Compound  Symmetry  System  Theory  Remark  Result
Na4Mg3O5  C2  (100) surface  ML-r2SCAN meta-GGA  -  ionization potential 3.5 eV
LaAl0.75Lu0.25O3/La0.5Bi0.5Al0.5Ga0.5O3 on SrTiO3(001)  -  -  an ML model of a dielectric-dependent hybrid + SOC  this method failed a lab check  electron barrier from the first layer into the second -1.7 eV
Ca2Si2Br5(BrH)2·H2Br  #43  -  ML-r2SCAN meta-GGA  -  mean electron mass 1.1 electron masses
CaHf4N5(110) surface  #87  -  ML-RPBE  -  adsorption energy of O by RPBE -1.2 eV